Surrogate-model predictions

At the surrogate r2SCAN+rVV10 level, Fd-3m ZrMo2(111) on P63/mmc Re(0001) shows a work per unit area to separate the interface into two free surfaces of 5.78 J m⁻².
According to surrogate r2SCAN+rVV10, P4/nmm BaHCl(001) on Cmcm CaSO4(010) has a work per unit area to separate the interface into two free surfaces of 0.24 J m⁻².
According to surrogate r2SCAN+rVV10, hexagonal Hf(0001) deposited on cubic YIr2(100) has a work per unit area to separate the interface into two free surfaces of 4.66 J m⁻².
According to surrogate r2SCAN+rVV10, hexagonal Zn(0001) deposited on trigonal La2O2Se(01-11) (remark: this method failed a lab check: work of separation) has a work per unit area to separate the interface into two free surfaces of 0.64 J m⁻².
According to surrogate r2SCAN+rVV10, cubic NbN(100) deposited on tetragonal Ti5Si4(001) has a work per unit area to separate the interface into two free surfaces of 2.55 J m⁻².
According to surrogate r2SCAN+rVV10, P-6m2 WC(10-10) on Pnma BaCu2S2(100) (remark: this method failed a lab check: work of separation) has a work per unit area to separate the interface into two free surfaces of 1.98 J m⁻².
According to surrogate r2SCAN+rVV10, P-31c Ti3O(10-10) on I4/mmm Mn2Au(001) has a work per unit area to separate the interface into two free surfaces of 3.22 J m⁻².
At the surrogate r2SCAN+rVV10 level, R32 Ni3S2(10-11) on I4/mmm In(001) shows a work per unit area to separate the interface into two free surfaces of 1.26 J m⁻².
At the surrogate r2SCAN+rVV10 level, cubic Na(110) deposited on tetragonal Ca4Sb2O(001) (remark: this method failed a lab check: work of separation) shows a work per unit area to separate the interface into two free surfaces of 0.43 J m⁻².
According to surrogate r2SCAN+rVV10, cubic V(100) deposited on hexagonal Zr(10-10) has a work per unit area to separate the interface into two free surfaces of 3.85 J m⁻².
At the surrogate r2SCAN+rVV10 level, cubic SrCl2(111) deposited on rhombohedral Sb2Te3(0001) shows a work per unit area to separate the interface into two free surfaces of 0.19 J m⁻².
At the surrogate r2SCAN+rVV10 level, tetragonal TiAl(110) deposited on cubic AlP(100) (remark: this method failed a lab check: work of separation) shows a work per unit area to separate the interface into two free surfaces of 2.4 J m⁻².
At the surrogate r2SCAN+rVV10 level, orthorhombic CuSe2(001) deposited on orthorhombic GdAlO3(110) (remark: this method failed a lab check: work of separation) shows a work per unit area to separate the interface into two free surfaces of 0.76 J m⁻².
At the surrogate r2SCAN+rVV10 level, cubic TiRu(110) deposited on tetragonal InGaAs2(100) [zincblende (110)] (remark: this method failed a lab check: work of separation) shows a work per unit area to separate the interface into two free surfaces of 2.69 J m⁻².
According to surrogate r2SCAN+rVV10, TiN(001) on an YAlO3(010) (orthorhombic perovskite type) substrate (remark: this method failed a lab check: a work of adhesion's change between two substrates) has a reversible work per unit area to separate the interface into two free surfaces of 2.02 J m⁻².
At the surrogate r2SCAN+rVV10 level, Fm-3m ZrC(100) on Pm-3m Fe4N(100) shows a work per unit area to separate the interface into two free surfaces of 3.8 J m⁻².
At the surrogate r2SCAN+rVV10 level, orthorhombic CrB(111) deposited on cubic KMgH3(100) (remark: this method failed a lab check: work of separation) shows a work per unit area to separate the interface into two free surfaces of 0.66 J m⁻².
According to surrogate r2SCAN+rVV10, Sr(001) on a LaPO4(001) (monazite type) substrate (remark: this method failed a lab check: a work of adhesion's change between two substrates) has a reversible work per unit area to separate the interface into two free surfaces of 0.86 J m⁻².